# A fitted model's guesses for real and hypothetical materials (not simulated directly)

(11-20) hexagonal GeC surface (#186), from the bulk band edges by ML-DFT-r2SCAN -> E_vac − E_VBM 5.71 eV
IrO2(100)/ZrSiO4(110) contact by ML-r²SCAN+rVV10 with HSE06 band edges (remark: this method failed a lab check) -> Schottky barrier height for electrons 3.26 eV
orthorhombic MoCrMg (#38) by ML-DFT-r2SCAN -> intraband plasma frequency 2.07 eV
IrSi on ZnSe(110) by ML-DFT-r2SCAN -> interface energy E_int 1.71 J/m2